Machine-learning estimates, not calculations

formula & space group & system & functional & migration barrier [eV] \\
\hline
hexagonal boron nitride & #194 & Sr interstitial migration, q=+2 & ML-estimated r2SCAN & 0.48 \\